{"formula": "Ta3Ir12Ge2", "sg": "Amm2", "xc": "ML-r²SCAN", "predicted electronic band gap [eV]": 0.0}
{"formula": "Sc2Al4C5", "sg": "R-3m", "xc": "ML-r²SCAN", "predicted electronic band gap [eV]": 0.0}
{"formula": "Rb2AgAs (rubidium silver arsenide)", "sg": "#63", "xc": "ML-r²SCAN", "predicted electronic band gap [eV]": 1.4}
{"formula": "KCd2GaTe4 (potassium cadmium gallium telluride)", "sg": "#121", "xc": "ML-r²SCAN", "predicted electronic band gap [eV]": 1.3}